Learned estimates of DFT results for possibly hypothetical materials

[ML-r2SCAN+rVV10] Pnma LaScO3(001) on Fm-3m RbF(100), fit 2 (remark: this method failed a lab check): ideal work of separation (W_sep) = 0.57 J m-2
[ML-HSE06] CsNbF₆ (space group #225): estimated electronic band gap = 7.91 eV
[an ML model of the study of a defect (r2SCAN, against HSE06's band edges, with one trapped carrier's self-interaction removed)] Tm₃IrO₆ (space group #148), Co(Ir) center (remark: further charges may be stable): formation energy of the defect with the Fermi level at mid-gap, under growth conditions that favour it = -1.24 eV
[ML-r²SCAN] Nb₁₉Ga₅ (space group #147), (0001) surface: γ_surf = 2.21 J m-2